{"formula": "KIn2Co2Ag2O11", "sg": "P21/c", "xc": "ML-r2SCAN+U", "largest local moment [μB]": 1.53}
{"formula": "monoclinic Rb5Zn2Ni3In5O15", "sg": "P2_1", "xc": "ML-r²SCAN", "net magnetic moment μ [μB/atom]": 0.000}
{"formula": "monoclinic Ga7P7H3F3", "sg": "Cm", "xc": "ML-r2SCAN+rVV10", "ρ [g/cm³]": 3.63}
{"formula": "cubic Ti3SbH", "sg": "Pm-3m", "xc": "ML-r²SCAN", "cell volume per atom [Å³/atom]": 14.4}
{"formula": "rhombohedral Sn11WSe24", "sg": "R-3", "xc": "ML-HSE06+D3", "cell volume per atom [Å³/atom]": 24.8}
{"formula": "tetragonal ordered MgSn0.5Si0.5As2", "sg": "I-4", "case": "point defect N_As, in the growth environment that most promotes this defect", "xc": "ML-r2SCAN+rVV10 with HSE06 band edges", "remark": "further charges may be stable", "defect formation energy ΔHD,q (q = -1, EF = EV) [eV]": 4.11}
{"formula": "trigonal Ca6AuN3Br2", "sg": "P-3m1", "xc": "ML-r2SCAN shifted to the HSE06 gap", "ideal solar conversion efficiency of a 0.5 micron thick PV cell without phonon-assisted absorption [%]": 21.4}
{"formula": "MgHgTeSe", "sg": "R3m", "xc": "ML-r2SCAN+rVV10 and r2SCAN", "Fröhlich polaron coupling constant for holes": 0.94}